Approximate values from a learned model for materials that may not exist:

| Crystal | Symmetry | Theory | Remark | Result |
|---|---|---|---|---|
| melt-quenched amorphous Hf-Ti-Ta-O (cation ratio Hf:Ti:Ta = 57:26:17) | - | ML-r²SCAN+rVV10 | a learned potential made the glass | elastic modulus (E) 133 GPa |
| W(110) contact to ML PdSe₂ | - | ML-r²SCAN+rVV10 with HSE06 band edges | this method failed a lab check | electron barrier height 1.1 eV |
| Ni₃Si–ZnO(0001̄) interface | - | ML-r2SCAN meta-GGA | - | specific interface energy γi 1.4 J/m^2 |
| Mg6SiO8 | Fm-3m | ML-r2SCAN meta-GGA | - | isotopically pure average lattice thermal conductivity at 300 K (r2SCAN, BTE) 18 W/m-K |